Neural-network predictions for known or invented materials (not simulated directly)

Compound, Symmetry, Case, Theory, Result
MnMoF5, "C2/c, #15", -, ML-r²SCAN+U, hole mass 6.1 m_e
SrTe2, I4/mcm, -, ML-r²SCAN+rVV10, hole mass 0.36 m_e
Si3H7SrN3O3S3, "P2_1/c, #14", -, ML-r²SCAN+rVV10, hole mass 4.2 m_e
Rb4Ba8Na3LiCl24, "R3, #146", -, ML-r²SCAN+rVV10, hole mass 12.2 m_e
hafnium pyroarsenate, "P2_1/c, #14", -, ML-r2SCAN meta-GGA, hole mass 12.6 m_e
C15H22O3, "P1, #1", -, ML-r²SCAN+rVV10, hole mass 11.8 m_e
Ra2GaSbS5, "Pnma, #62", -, ML-r²SCAN+rVV10, hole mass 2.71 m_e
BaSnS3, C2/c, carriers: holes, "ML-HSE06 with spin-orbit coupling where it matters, averaged at 300 K, over all directions", mean hole mass in HSE06 1.20 mₑ
K2BaNi2TeO9, "P6_3/mmc, #194", -, ML-r²SCAN+U, hole mass 5.2 m_e
C10H14N2O3, P-1, -, ML-r²SCAN+rVV10, hole mass 8.9 m_e
Cu2TiO3, Pccm, -, ML-r²SCAN+U, hole mass 4.1 m_e
RaMgP3H2, "Pmc2_1, #26", -, ML-r2SCAN meta-GGA, hole mass 1.01 m_e
Rb2SBr4F2, I4/mmm, -, ML-r²SCAN+rVV10, hole mass 1.44 m_e
tetrafluorosilane, "I4_1/amd, #141", -, ML-r2SCAN meta-GGA, hole mass 6.9 m_e
Ba8As5At, "I-4, #82", -, ML-r²SCAN+rVV10, hole mass 0.91 m_e
Ge4H14Al5NO11, P-1, -, ML-r²SCAN+rVV10, hole mass 4.4 m_e